Machine-learning estimates, not calculations

Cmce Bi2TeO6(010) on Pm-3m KMgF3(100)
functional: ML-r2SCAN+rVV10
work of separation: 1.07 J/m²

P41212 Ti5Si4(101)/P6/mmm LaZn5(11-21) interface
functional: ML-r2SCAN+rVV10
work of separation: 2.77 J/m²

Pm-3n Nb3Ge(110)/P3121 GeO2(10-11) interface
functional: ML-r2SCAN+rVV10
remark: this method failed a lab check: work of separation
work of separation: 3.23 J/m²

Sr(001)/rutile-structured MgF2(110) stack
functional: ML-r2SCAN+rVV10
remark: this method failed a lab check: a work of adhesion's change between two substrates
work of separation: 0.49 J/m²

P63/mmc Nb2AlC(10-10)/P63/mmc Ti2AlN(10-10) interface
functional: ML-r2SCAN+rVV10
work of separation: 4.5 J/m²

P63/mmc Sc2O2S(0001)/C2/m HgCdO2(010) interface
functional: ML-r2SCAN+rVV10
work of separation: 0.8 J/m²

Fm-3m LaBi(100) on I-42d SiO2(100)
functional: ML-r2SCAN+rVV10
remark: this method failed a lab check: work of separation
work of separation: 1.74 J/m²

Fm-3m KH(100) on P4/nmm SnO(001)
functional: ML-r2SCAN+rVV10
work of separation: 0.19 J/m²

Pnma Ni3B(010)/P63/mmc Li3P(10-10) interface
functional: ML-r2SCAN+rVV10
remark: this method failed a lab check: work of separation
work of separation: 2.08 J/m²

R-3m B6As(01-12)/Fm-3m HfO2(111) interface
functional: ML-r2SCAN+rVV10
work of separation: 1.88 J/m²

P42/mnm MgF2(101) on Fm-3m Li2Te(111)
functional: ML-r2SCAN+rVV10
work of separation: 0.44 J/m²

Pm-3m TmMg(110) on Im-3m Na(111)
functional: ML-r2SCAN+rVV10
work of separation: 0.89 J/m²